Q: What does ML-r2SCAN+rVV10 give for Hf$_{2}$O$_{2}$SeS(100) (space group P4mm, no. 99)?
A: The ionisation energy is 6.02 eV.

Task: estimate the ML-r2SCAN+rVV10 result for titanium pyrophosphate(100) (space group C2/c, no. 15).
Answer: ionisation energy 9.10 eV

Task: estimate the ML-r2SCAN+U result for Ra$_{2}$MnUO$_{6}$(110) (space group Fm-3m, no. 225).
Answer: ionisation energy 4.42 eV

Task: estimate the ML-r2SCAN+U result for the (11-1) surface of NiTa2O6 (space group C2/c).
Answer: ionisation energy 7.63 eV